compound & method & remark & result \\
\hline
a-Si0.7Sn0.3O2/AlGaAs2 stack & ML-r2SCAN with hybrid band edges & a learned potential made the glass; this method failed a lab check & CBO (Si0.7Sn0.3O2 relative to AlGaAs2) 0.4 eV \\
a-Sn0.8Al0.2O1.9/gallium nitride stack & ML-r2SCAN with hybrid band edges & a learned potential made the glass; this method failed a lab check & CBO (Sn0.8Al0.2O1.9 relative to GaN) -0.8 eV \\
a-Sn0.7Ti0.3O2/gallium nitride stack & ML-r2SCAN with hybrid band edges & a learned potential made the glass; this method failed a lab check & CBO (Sn0.7Ti0.3O2 relative to GaN) -0.3 eV \\
a-Be0.9Ti0.1O1.1/silicon stack & ML-r2SCAN with hybrid band edges & a learned potential made the glass; this method failed a lab check & CBO (Be0.9Ti0.1O1.1 relative to Si) 1.6 eV \\